Crystal & Space group & Case & Functional & Remark & Result \\
\hline
amorphous Te66Hf28Ba6 oxide & - & - & ML-r2SCAN+rVV10 & a learned potential made the glass & energy of formation from the elements -1.9 eV/atom \\
LaY3In4 & Pmma & - & ML-r2SCAN meta-GGA & without LO-TO splitting & maximum zone-center phonon frequency (no LO-TO splitting) 163 cm^-1 \\
Co2MnSe4 & C2/m & (10-1) surface & ML-r2SCAN+rVV10 & - & work function φ 5.2 eV \\
trigonal Ga$_{2}$Cs$_{6}$TeSe$_{7}$ & P3$_{1}$21, No. 152 & - & ML-r2SCAN+rVV10 & - & effective mass of holes 9 m0 \\
monoclinic CoCa$_{2}$ & P2$_{1}$/c, No. 14 & (100) face & ML-r2SCAN meta-GGA & - & surface energy per unit area 0.5 J/m² \\
trigonal NbBaSbO$_{6}$ & P-31c, No. 163 & W substituting for Nb & ML-HSE06 hybrid DFT & further charges may be stable & E(+/0) - E$_{VBM}$ 3.3 eV \\
Ga$_{0.0625}$Al$_{0.9375}$N/Zn$_{0.75}$Cd$_{0.25}$O on a (10−10) ZnO substrate & - & - & ML-HSE06 + SOC & this method failed a lab check & conduction band offset of Cd$_{0.25}$Zn$_{0.75}$O with respect to Al$_{0.9375}$Ga$_{0.0625}$N -1.6 eV \\
monoclinic Zn$_{11}$K$_{8}$GeS$_{16}$ & C2, No. 5 & - & ML-r2SCAN+rVV10 & - & CBM effective mass 0.8 m0 \\